1. Ta3Te (Pm-3n): ML-DFT (r2SCAN) predicted band gap 0.0 eV
2. ZnxCd1−xS (x = 0.5625)–Al0.625Ga0.375As0.75Sb0.25 heterointerface, (001) orientation, at the in-plane lattice constant of InAs0.25P0.75: ML-HSE06 + SOC (remark: this method failed a lab check) electron barrier from the first layer into the second 0.6 eV
3. Mg4Cd4Se3S5 (P-4m2): ML-r2SCAN and r2SCAN+rVV10 static dielectric constant 8
4. Nb6RhSb (Pm-3): ML-DFT (r2SCAN) plasma frequency 2.9 eV